Wherever a method is named below, the value is a machine-learned estimate of what it would give, not a calculation or measurement. Some random noise has been added.

Turning to O on N's site next to Si on N's site in h-BN (P63/mmc), the ML-HSE06 binding energy (energy cost of separating the pair) for neutral defects amounts to about 3.5 eV.
In this work, the binding energy Eb (neutral defects, isolated defects minus complex) for a W interstitial defect neighboring a Mo atom occupying a Ga lattice site in GaSb-I at the ML-HSE06 level is 2.1 eV.
For a system consisting of the C-Pd pair (C_Ga–Pd_i) in zinc-blende GaP (F-43m, no. 216), the ML-HSE06 pair binding energy for neutral defects (isolated defects minus complex) is about 1.02 eV.
For reference, the ML-HSE06 association energy (isolated defects minus complex) for neutral pair from neutral constituents for a complex of Ag at an interstitial site and P replacing O in HfZrO4 (Pc, long-range-ordered alloy) is about 3.2 eV.
Question: For a Fe_i-O_S pair in 2H-WS2, what is the binding energy (neutral pair from neutral constituents, positive if bound) in ML-HSE06? Answer: about 0.0 eV.
The ML-HSE06 prediction for the binding energy (positive if they attract) (between neutral defects) of a complex of the palladium interstitial and the fluorine interstitial in 4H-silicon carbide (No. 186) is about 3.57 eV.
Note on the Te_O-Pd_i complex in monoclinic ordered Hf0.5Zr0.5O2 (Pc, no. 7, ordered alloy structure): E_bind for neutral pair from neutral constituents (positive means attraction) with ML-HSE06 is 0.4 eV.
This section concerns a molybdenum monovacancy paired with an interstitial hafnium atom in molybdenite (MoS$_2$) (P6$_3$/mmc), whose binding energy (positive if they attract) (between neutral defects) in ML-HSE06 is 5.6 eV.
The binding energy (drop in energy from two distant neutral defects to one neutral pair) that ML-HSE06 assigns to a complex of substitutional Li on the W site and substitutional vanadium on the W site at nearest-neighbour separation in ML WS2 is about 0.7 eV.
We report the ML-HSE06 binding energy of the complex (neutral pair from neutral constituents, energy cost of separating the pair) for Br_O–Co_Cu in cuprite (Cu2O) as 0.41 eV.
The ML-HSE06 number for the pairing energy (neutral defects, isolated defects minus complex) of the Hᵢ–Wᵢ complex in zircon (ZrSiO₄) is 0.85 eV.
ML-HSE06 neutral-pair binding energy for As on the Se sublattice in the first coordination shell of Mn at a site normally held by W in ML WSe2: 1.0 eV.
For the association energy (neutral defects, positive = bound) of interstitial nickel next to an arsenic-for-oxygen substitution in hexagonal lanthanum oxide, ML-HSE06 yields about 3.59 eV.
Question: For a substitutional beryllium impurity at the boron site next to interstitial molybdenum in zinc-blende boron arsenide, what is the Eb (neutral pair from neutral constituents, energy released on pairing) in ML-HSE06? Answer: about 2.6 eV.
With exchange and correlation described by ML-HSE06, the defect-defect binding energy for the Fe-on-W substitution adjacent to a vacant S site in ML WS2 (remark: all defects neutral) is 1.5 eV.
Question: For substitutional Sb on the O site adjacent to substitutional Ni on the In site (Sb_O–Ni_In) in bixbyite indium oxide, what is the binding energy (positive if they attract) (between neutral defects) in ML-HSE06? Answer: 1.8 eV.
